Approximate values from a learned model for possibly hypothetical materials (not calculations)

[ML-HSE06 with spin–orbit coupling] InAs0.4375P0.5625/In0.625Ga0.375As0.5625P0.4375 on InP(001) (remark: this method failed a lab check): conduction band discontinuity ΔE_c (positive if higher in In0.625Ga0.375As0.5625P0.4375) = 0.0 eV
[ML-r²SCAN+rVV10] dihafnium silicide(101) surface (I4/mcm, No. 140): E_vac − E_F = 3.5 eV
[ML-r²SCAN+rVV10] RuAl(110)/1L ZrSe3 junction: ideal work of separation (unrelaxed) = 2.4 J m⁻²
[ML-r²SCAN] C9H10O3 (P2_1, No. 4): high-frequency relative permittivity = 2.7